Surrogate-model predictions

Formula, Theory, Remark, Result
β-ThCl4(001) deposited on tetragonal Sr2TiO4(001), ML-r²SCAN+rVV10, -, ideal work of separation (W_sep) 0.85 J/m2
CuZn(110)–B-terminated NbB2(0001) (aluminium diboride structure) interface, ML-r²SCAN+rVV10, "this method has passed no lab check, and failed one on pairs that react", separation work 2.8 J/m2
hexagonal V2AlC(0001) deposited on cubic VN(100), ML-r²SCAN+rVV10, -, ideal work of separation (W_sep) 4.04 J/m2
Ag(001)–W5Si3(101) (W5Si3 structure) interface, ML-r²SCAN+rVV10, "this method has passed no lab check, and failed one on pairs that react", separation work 2.5 J/m2
cubic ScNiSb(110) deposited on cubic HfPdSn(110), ML-r²SCAN+rVV10, -, ideal work of separation (W_sep) 3.76 J/m2
TiSi2(021) [Cmcm] deposited on hexagonal Pm(0001), ML-r²SCAN+rVV10, -, ideal work of separation (W_sep) 2.81 J/m2
tetragonal MnGa(001) deposited on cubic Co2MnGa(110), ML-r²SCAN+rVV10, -, ideal work of separation (W_sep) 4.23 J/m2
fcc Cu(100) deposited on C40 NbGe2(0001), ML-r²SCAN+rVV10, -, ideal work of separation (W_sep) 3.17 J/m2